Rough figures, taken from calculations and perturbed at random

With approximate HSE06, we obtain for interstitial fluorine next to a H_i interstitial in wurtzite GaN (remark: F_i–H_i(+2) can rearrange into a lower defect; F_i–H_i can rearrange into a lower defect) a thermodynamic charge transition level (+2/+1) from the valence band of 0.34 eV.
With approximate HSE06, we obtain for the 1NN complex of one Al atom in place of a host Zn atom with F substituting for O in wurtzite ZnO a binding energy of the neutral pair of -1.26 eV.
With approximate HSE06, we obtain for interstitial Pt diffusion in Si (Fd-3m) (diamond-cubic, charge 0) a migration barrier (in all three dimensions) of 0.27 eV.
Calculations on an empty O lattice site as a nearest neighbour of Zr occupying one Hf site in monoclinic HfO2 with approximate HSE06 yield an association energy for Zr_Hf(-1) + v_O(-1) → Zr_Hf–v_O(-2) of 0.04 eV.
With approximate HSE06, we obtain for the V_O-V_Y complex in cubic Y2O3 (Ia-3) (remark: the host may rearrange around v_O–v_Y(+3); the host may rearrange around v_Y(+1)) a complex binding energy, v_O(+2) + v_Y(+1) → v_O–v_Y(+3) of 1.54 eV.
With approximate HSE06, we obtain for Sc on the Hf sublattice paired with an empty O lattice site at nearest-neighbour distance in HfZrO4 (Pc) (an ordered alloy) a binding energy (positive if they attract) (Sc_Hf(-1) + v_O(-1) → Sc_Hf–v_O(-2)) of -0.55 eV.
With approximate HSE06, we obtain for B on Si's site next to a vacancy of C in 4H-SiC a binding energy of the neutral pair of 3.59 eV.
With approximate HSE06, we obtain for Sc substituting for Al directly beside one Zr atom in place of a host Al atom in wurtzite AlN a binding energy (positive if they attract) (Sc_Al(0) + Zr_Al(-1) → Sc_Al–Zr_Al(-1)) of 1.2 eV.
With approximate HSE06, we obtain for the Mg_In-Ti_In pair in bixbyite In2O3 (Ia-3) (remark: the host may rearrange around Mg_In–Ti_In(+2)) a (+2/+1) level measured from the valence band maximum of 0.56 eV.
Calculations on substitutional C on the B site next to the O_N substitutional defect in hexagonal BN with approximate HSE06 yield a ε(-1/-2) referenced to the valence band edge of 5.08 eV.
With approximate r2SCAN, we obtain for vacancy-mediated Cu diffusion in Au (Fm-3m) (fcc, on Au's site, paired with a vacancy of Au) an activation energy for migration (in all three dimensions) of 1.37 eV.
With approximate HSE06, we obtain for a nearest-neighbor pair of a vacant O site and a Si_Al substitution in theta-Al2O3 a transition level above valence band (0/-1) of 5.78 eV.
Calculations on a P atom occupying a Si site paired with substitutional Y on the Hf sublattice in hafnon, HfSiO4 with approximate HSE06 yield a binding energy (positive if they attract) (P_Si(+1) + Y_Hf(-1) → P_Si–Y_Hf(0)) of 0.8 eV.
Calculations on Li in place of one Ga atom next to N substituting for O in β-Ga2O3 with approximate HSE06 yield a +1/0 thermodynamic level below the CBM of 1.48 eV.
Calculations on a vacancy left by a missing Zr atom and an empty O lattice site side by side in monoclinic ZrO2 (P21/c) with approximate HSE06 (remark: v_Zr can rearrange into a lower defect) yield a complex binding energy, v_O(+2) + v_Zr(-4) → v_O–v_Zr(-2) of 2.98 eV.
With approximate HSE06, we obtain for the W_Mo substitutional defect and a single H interstitial side by side in bulk 2H-MoS2 an association energy for W_Mo(0) + H_i(+1) → W_Mo–H_i(+1) of -0.17 eV.